Machine-learning estimates for materials that may not exist (not calculations).

1. Pd2Sr2Zn in C2/c: ML-r²SCAN interband ε2 (1.5 eV) 17
2. Ga3RbO in Cmcm: ML-r²SCAN interband ε2 (1.5 eV) 16
3. GaNiRh3 in P1: ML-r²SCAN interband ε2 (1.5 eV) 47
4. InLaSbSr in C222: ML-r2SCAN+rVV10 interband ε2 (1.5 eV) 12